Estimated by a model fitted to DFT

Calculations on the W_Hf-K_i complex in polar orthorhombic HfO2 with ML-estimated HSE06 yield a complex binding energy with E_F at the host's own trapped hole's level of 0.05 eV.